ML estimates

## AlGaN2(10-10) covered by ZrAg
ML-r²SCAN results
interface energy: -0.33 J/m²

## alpha-BiTaO4(101) slab
an ML model of the study of adsorption in HSE06 (starting from r2SCAN's structures) results
adsorption energy of CO by HSE06: -0.28 eV

## Lu2HfAu3O8 in P31m
ML-r²SCAN results
bulk modulus: 139 GPa

## Sc5Al8V4Si2Rh10 in P-3
ML-r²SCAN results
formation energy: -0.87 eV/atom

## LiZnN(110) covered by SrGeO3(10-1)
ML-r2SCAN+rVV10 results
remark: this method failed a lab check
work of separation: 0.99 J/m²

## TiFeRh2(310) slab in Fm-3m
ML-r²SCAN results
surface energy: 2.24 J/m2

## Au6GeBi2 in P-3m1
ML-r²SCAN results
shear modulus: 14.3 GPa

## CoLu–HfO2 interface
ML-r²SCAN results
remark: a learned potential made the glass; this method failed a lab check
effective work function: 3.38 eV

## amorphous MgSiLaON (21.9 at.% Mg, 16 at.% Si, 4.2 at.% La, 53.3 at.% O and 4.6 at.% N)
an ML model of a learned potential results
density: 3.29 g/cm³

## Fe in Fm-3m, Sb at infinite dilution
ML-r²SCAN results
heat of solution from its element: 0.71 eV

## stack of two LiGe2H3O3 monolayers
ML-r2SCAN+rVV10 results
remark: this method failed a lab check
work of separation: 0.260 J/m²

## BaSnS3 in Pnma, Li_i defect
ML-HSE06 results
remark: further charges may be stable
transition level above valence band (+1/0): 1.69 eV

## YGe2Rh2 in I4/mmm
ML-r²SCAN results
plasma frequency: 4.10 eV

## IrPtSnSiSb in P4/nmm
ML-r2SCAN+rVV10 results
formation energy: -0.47 eV/atom

## AgPd4Se8 in F-43m, (100) surface
ML-r2SCAN+rVV10 results
surface energy: 0.50 J/m2

## In0.75Al0.1875Ga0.0625As0.75Sb0.25/InxGa1−xAs (x = 0.875) heterojunction, (001) orientation, at the in-plane lattice constant of GaAs0.3125Sb0.6875
ML-HSE06 + spin-orbit coupling results
remark: this method failed a lab check
electron barrier from the first layer into the second: -0.32 eV

## MgIn2S4 in R-3m
ML-r2SCAN+rVV10 results
hole mass: 2.56 m_e

## CaO in Fm-3m, Sc_Ca defect
ML-r2SCAN with HSE06 band edges results
remark: further charges may be stable
transition level above valence band (0/-1): 5.46 eV

## Cu(111)/ZrO2(100) (polar orthorhombic hafnia type)
ML-r2SCAN+rVV10 with HSE06 band edges results
electron barrier: 1.38 eV

## SrTiO3(100) covered by CuS2(100)
ML-r2SCAN+rVV10 results
remark: this method failed a lab check
work of separation: 0.61 J/m²

## Si1−xGex (x = 0.4375)/Ge1−xSnx (x = 0.03125) heterojunction, (110) orientation, at the in-plane lattice constant of GaAs
ML-HSE06 + spin-orbit coupling results
remark: this method failed a lab check
electron barrier from the first layer into the second: 0.13 eV

## BiSbOS in C2/m
ML-r²SCAN results
shear modulus: 17.0 GPa

## RhSnIrO6 in P42nm, temperature: 300 K
ML-r²SCAN results
isotopically pure lattice thermal conductivity: 36 W/(m K)

## CsHf4O7N in P42/m
ML-HSE06 results
predicted band gap: 4.97 eV